ML-r2SCAN meta-GGA gives the W<sub>3</sub>Si/Al<sub>2</sub>O<sub>3</sub> interface (remark: a learned potential made the glass) a unrelaxed work of separation of 1.56 J/m². ML-r2SCANh predicts that ZrSn(BiO3)2 (R-3) has an electronic permittivity of 6.03.